Estimated by a model fitted to DFT

P21/m ZrSe3(001) on Cmme Pb2OClF(111) was studied in surrogate r2SCAN+rVV10, where its W_sep equals 0.3 J/m2.
Within surrogate r2SCAN+rVV10, a Ti3InN(111) [Pm-3m]/Ir2P(111) [Fm-3m] junction is found to have a W_sep of 4.36 J/m2.
Within surrogate r2SCAN+rVV10, Pnma ZrGe(010) on P4/mmm TaRu(101) is found to have a W_sep of 3.54 J/m2.
Within surrogate r2SCAN+rVV10, a CuZn(110) coating on C-terminated W2C(110) (remark: this method has passed no lab check, and failed one on pairs that react) is found to have a W_sep of 2.65 J/m2.
a PdSe2(001) [Pbca]/ZrO2(001) [P4_2/nmc] junction was studied in surrogate r2SCAN+rVV10, where its W_sep equals 0.32 J/m2.
a Pt3Ge2(101) [Pnma]/SiO2(100) [I-42d] junction was studied in surrogate r2SCAN+rVV10 (remark: this method failed a lab check: work of separation), where its W_sep equals 1.61 J/m2.
Within surrogate r2SCAN+rVV10, a ZrSe2(0001) [P-3m1]/Ba3W2O9(01-12) [R-3c] junction is found to have a W_sep of 0.27 J/m2.
Within surrogate r2SCAN+rVV10, a TaP(001) [I4_1md]/Be(0001) [P6_3/mmc] junction is found to have a W_sep of 4.56 J/m2.
a BP(111)B [F-43m]/Bi2O2Se(112) [I4/mmm] junction was studied in surrogate r2SCAN+rVV10, where its W_sep equals 1.6 J/m2.
Within surrogate r2SCAN+rVV10, a Nb(100) [Im-3m]/SmRh(100) [Pm-3m] junction is found to have a W_sep of 4.6 J/m2.
Within surrogate r2SCAN+rVV10, Fm-3m Al(111) on R-3m Bi2Te2S(0001) (remark: this method failed a lab check: work of separation) is found to have a W_sep of 0.44 J/m2.
Within surrogate r2SCAN+rVV10, a PdSi(011) [Pnma]/B2O3(01-11) [P3_121] junction (remark: this method failed a lab check: work of separation) is found to have a W_sep of 0.41 J/m2.